Surrogate-model predictions

With surrogate HSE06, we obtain for W on the Hf site next to an O interstitial in ferroelectric orthorhombic HfO2 a reaction energy gain for W_Hf(0) + O_i(-2) → W_Hf–O_i(-2) of 0.17 eV. Calculations on interstitial Pd atoms, q = +1 in α-Al2O3 with ML-predicted r2SCAN yield a migration energy of 1.95 eV. With ML-HSE06, we obtain for an oxygen interstitial beside a hafnium atom occupying an aluminum site in wurtzite AlN a neutral binding energy of 2.68 eV. With estimated HSE06, we obtain for the Be_i-Ga_i pair in wurtzite GaN a binding energy with the Fermi level at the valence band's top of -2.05 eV. Calculations on the interstitial O atom in the -2 charge state in Ge (space group Fd-3m) (diamond-cubic) with ML-predicted r2SCAN yield a kinetic barrier to long-range diffusion of 1.37 eV. Calculations on a Cu interstitial next to a Mn interstitial in silicon with ML-HSE06 yield a binding energy in the neutral charge state of 0.87 eV. With surrogate HSE06, we obtain for zinc in place of one silicon atom beside iron in place of one silicon atom in β-Si3N4 (remark: shallow levels aren't counted) a -3/-4 level below the conduction band minimum of 0.86 eV. Calculations on S migration by the interstitial mechanism in GeO2 (space group P42/mnm) (rutile, charge -2) with ML-estimated HSE06 yield a migration barrier of 0.73 eV. Calculations on interstitial Te diffusion in SiO2 (space group P3221) (α-quartz, charge 0) with ML-HSE06 yield a migration energy of 0.59 eV. Calculations on interstitial Fe next to interstitial Ni in zinc-blende ZnTe with surrogate HSE06 (remark: shallow levels aren't counted) yield a +1/0 ionization level above the VBM of 0.89 eV. Calculations on the nearest-neighbour pair of interstitial H and Ag substituting for Zr in monoclinic ZrO2 (space group P21/c) with ML-estimated HSE06 yield a binding energy (positive if they attract) (between neutral defects) of 4.91 eV. With ML-estimated r2SCAN, we obtain for the C interstitial with charge -2 in wurtzite ZnO a hopping barrier for long-range diffusion of 1.46 eV.